Surrogate-model predictions

Task: estimate the surrogate r²SCAN+rVV10 result for Pnma TiB(001) on Im-3m Li(100).
Answer: work of separation 2.47 J/m²

Q: What does surrogate r²SCAN+rVV10 give for Ru7B3(10-10) deposited on ThN(100)?
A: The work of separation is 3.83 J/m².

Task: estimate the surrogate r²SCAN+rVV10 result for La(001) bonded to tetragonal zirconia-type ZrO2(001) (remark: this method failed a lab check: a work of adhesion's change between two substrates).
Answer: work of separation 1.63 J/m²

Task: estimate the surrogate r²SCAN+rVV10 result for Er(0001) deposited on AlSb(110) (remark: this method failed a lab check: work of separation).
Answer: work of separation 2.12 J/m²

Q: What does surrogate r²SCAN+rVV10 give for P63/mmc Zr2InN(0001) on Fm-3m Fe3Si(100)?
A: The work of separation is 4.24 J/m².

Q: What does surrogate r²SCAN+rVV10 give for Ce(001) bonded to LaOCl(001) (remark: this method failed a lab check: a work of adhesion's change between two substrates)?
A: The work of separation is 0.77 J/m².

Task: estimate the surrogate r²SCAN+rVV10 result for P63/mmc Ti3AlC2(0001) on I4/mcm Fe2B(101).
Answer: work of separation 4.9 J/m²

Q: What does surrogate r²SCAN+rVV10 give for Pt(110) deposited on NiF2(100) (remark: this method failed a lab check: work of separation)?
A: The work of separation is 0.74 J/m².

Q: What does surrogate r²SCAN+rVV10 give for trigonal GeO2(10-10) deposited on Fe2O3(01-12)?
A: The work of separation is 2.48 J/m².

Task: estimate the surrogate r²SCAN+rVV10 result for FeP2(010) deposited on Ca2SiO4(010).
Answer: work of separation 0.88 J/m²

Task: estimate the surrogate r²SCAN+rVV10 result for F-43m AlP(100) on I4/mmm Sr2ZnN2(001).
Answer: work of separation 1.91 J/m²

Q: What does surrogate r²SCAN+rVV10 give for TaC(100) deposited on K2MgH4(001) (remark: this method failed a lab check: work of separation)?
A: The work of separation is 0.46 J/m².

Task: estimate the surrogate r²SCAN+rVV10 result for Fe3Al(110) deposited on RuP2(101) (remark: this method failed a lab check: work of separation).
Answer: work of separation 3.47 J/m²

Q: What does surrogate r²SCAN+rVV10 give for ScB2(11-20) deposited on NbGa3(112)?
A: The work of separation is 3.3 J/m².

Q: What does surrogate r²SCAN+rVV10 give for rhombohedral Ga2O3(01-12) deposited on Ca3Ti2O7(110)?
A: The work of separation is 1.91 J/m².

Q: What does surrogate r²SCAN+rVV10 give for MoB(001) deposited on BaCu2Se2(001) (remark: this method failed a lab check: work of separation)?
A: The work of separation is 2.18 J/m².